A machine-learned model estimated all of the following values to approximate the stated functional; they are not calculations or measurements. Some random noise has been added.

Estimated r²SCAN relaxed work of separation (impurity left on the energetically preferred surface) for the interface between Sb (0001) and W2C (111) (ζ-Fe2N structure) containing 11.5 atoms of B per square nanometre (remark: not checked against measurements): about 0.16 J/m².
For Os (0001) on MoN (0001) (δ-MoN structure) with S at a dose of 1.1e15 cm^-2 between them (remark: not checked against measurements), the work of separation after relaxation at the estimated r²SCAN level of theory is 0.70 J/m².
In this work, the interfacial segregation energy for a substitutional Te atom at the plane of contact between V and Si (110) (remark: an idealized interface) at the estimated r²SCAN level is -2.0 eV.
For the binding energy (separated minus paired, all defects neutral) of Ba on the Mo sublattice next to the Be_Mo substitutional defect in 1L-MoS2, estimated HSE yields about 2.2 eV.
